Machine-learning estimates, not calculations

dititanium carbide (111) [Fd-3m]/dimolybdenum carbide (101) [Pbcn] junction; surrogate r²SCAN+rVV10; ideal work of separation (W_sep): 4.93 J/m2
Ti6Ge5(110) [Ibam]/ScPt(110) [Pm-3m] junction; surrogate r²SCAN+rVV10; ideal work of separation (W_sep): 2.59 J/m2
potassium zinc fluoride (110) [Pm-3m]/SrZrN2(10-14) [R-3m] junction; surrogate r²SCAN+rVV10; ideal work of separation (W_sep): 0.87 J/m2
Fm-3m TaN(100) on Fm-3m K2PtCl6(100); surrogate r²SCAN+rVV10 (remark: this method failed a lab check: work of separation); ideal work of separation (W_sep): 0.5 J/m2